Output of a DFT surrogate for materials that may not exist (not calculations).

ML-r²SCAN run on Fe3Pt4Ir (010) (Pmmm) finished: WF = 4.94 eV
ML-HSE run on K2O2 (P-62m), chlorine substituting for oxygen (remark: further charges may be stable) finished: (0/-1) defect level above the top of the valence band = 1.76 eV
ML-r²SCAN run on Zr3HoB3 (Cmcm) finished: room-temperature resistivity = 62 micro-ohm cm
ML-r2SCAN+rVV10 run on double-layer FeAs2S6 (remark: this method failed a lab check) finished: separation energy per unit area = 0.278 J/m2